Surrogate-model predictions

With estimated HSE06, we obtain for W substituting for Hf and W at a site normally held by Hf on neighbouring sites in HfO2 [Pca21] a charge-neutral pair binding energy of 0.23 eV. With ML-predicted HSE06, we obtain for the nearest-neighbour pair of a single Sb atom replacing Zr and Nb occupying one Zr site in monoclinic ZrO2 a binding energy (positive if they attract) (Nb_Zr(+1) + Sb_Zr(-1) → Nb_Zr–Sb_Zr(0)) of 0.31 eV. With estimated HSE06, we obtain for a complex of a Br_Si substitution and S substituting for Si in silicon a fixed-charge binding energy (q = +2) of 2.03 eV. Calculations on one Be atom in place of a host Ga atom in the first coordination shell of interstitial Ga in wurtzite GaN with ML-predicted HSE06 yield a binding energy in the neutral charge state of 5.09 eV. Calculations on the nearest-neighbour pair of B substituting for C and substitutional Mg on the Si site in 4H-SiC with ML-HSE06 yield a binding energy of the complex formed via B_C(-1) + Mg_Si(-2) → B_C–Mg_Si(-3) of -1.76 eV. With ML-estimated HSE06, we obtain for a single O interstitial and the Mg-on-Zr substitution side by side in Hf0.5Zr0.5O2 in hafnia's polar orthorhombic form, with Hf and Zr in alternate (001) planes a defect-pair binding energy for Mg_Zr(-2) + O_i(-2) → Mg_Zr–O_i(-4) of -0.12 eV. Calculations on the Y-on-Al substitution as a nearest neighbour of Li substituting for Al in α-Al2O3 with estimated HSE06 yield a binding energy with pair and constituents neutral of 0.74 eV. With ML-estimated HSE06, we obtain for Nb on Ga's site next to interstitial F in 3C-GaP a binding energy, neutral complex from neutral partners of 1.63 eV. Calculations on a complex of Sn occupying one Si site and a single Nb atom replacing Si at nearest-neighbour separation in α-quartz SiO2 with ML-HSE06 yield a binding energy (attraction positive) for Nb_Si(+1) + Sn_Si(0) → Nb_Si–Sn_Si(+1) of 0.05 eV. Calculations on a nearest-neighbor pair of a K interstitial and Al in place of one Ge atom in quartz-type GeO2 with ML-HSE06 yield a binding energy (positive if they attract) (Fermi level at the conduction band's bottom) of -0.13 eV. With estimated HSE06, we obtain for a vacancy of Al next to a vacancy of Al in wurtzite AlN [P63mc] a complex binding energy, v_Al(-3) + v_Al(-3) → v_Al–v_Al(-6) of -2.89 eV. With ML-estimated HSE06, we obtain for the Si-on-Be substitution next to interstitial H in wurtzite BeO [P63mc] a binding energy (positive if they attract) (Si_Be(0) + H_i(-1) → Si_Be–H_i(-1)) of 1.32 eV.